In place of calculations or measurements, all entries below give a machine-learned model's estimate of what the named method would yield. Some random noise has been added.

In the case of the Co (0001)/pseudobrookite-structured Ta3N5 (011) junction incorporating F at an areal density of 10.7 nm^-2 (remark: this method failed its lab check), the relaxed film-substrate work of separation from ML-r2SCAN+rVV10 is 1.3 J m-2.
Entry for the W (110)/andalusite-structured Al2SiO5 (001) interface with H at a dose of 9.8e14 cm^-2 (remark: this method failed a lab check: a work of adhesion's change between two substrates): ML-r2SCAN+rVV10 interfacial work of separation = 0.98 J m-2.
The value we adopt for the ML-r2SCAN+rVV10 film-substrate work of separation (including relaxation, with the impurity remaining on the surface where it is more stable) of the Cu (111)/anti-CdI2-structured Ta2C (01-12) interface with 8.8 atoms of C per square nanometre (remark: this method has passed no lab check, and failed one on pairs that react) is 2.4 J m-2.
Next is an overlayer of W (110) on orthorhombic perovskite-structured LaScO3 (100) with a sheet density of 9.8e14 F atoms per cm² at the buried interface (remark: this method failed a lab check: a work of adhesion's change between two substrates), where ML-r2SCAN+rVV10 puts the separation energy per unit area (after relaxation, impurity kept on the side that minimizes the energy) at 1.5 J m-2.
The ML-r2SCAN+rVV10 functional places the relaxed work of adhesion for SiO2 (101) (α-cristobalite type) coated with Pt (001), with Cl at 0.58 monolayer coverage at the boundary (remark: this method failed a lab check: a work of adhesion's change between two substrates) at 0.23 J m-2.
For Ni (111) bonded to monoclinic tungsten trioxide-structured WO3 (010) with a sheet density of 9.9e14 C atoms per cm² in between (remark: this method failed a lab check: a work of adhesion's change between two substrates), the relaxed interfacial work of separation expected from ML-r2SCAN+rVV10 is about 0.60 J m-2.
According to ML-DFT (r2SCAN), the work of separation (relaxed, with the impurity staying on whichever surface gives the lower energy) for the Re (0001)/tugarinovite-structured MoO2 (010) interface after the addition of an amount of O equivalent to 0.38 ML (remark: not checked against measurements) equals 1.21 J m-2.
In ML-r2SCAN+rVV10, the work of separation (relaxed, with the impurity staying on whichever surface gives the lower energy) associated with the Nb (110)/zircon-structured HfSiO4 (101) stack with B at a dose of 1.2e15 cm^-2 between the layers (remark: this method failed a lab check: a work of adhesion's change between two substrates) is about 1.31 J m-2.
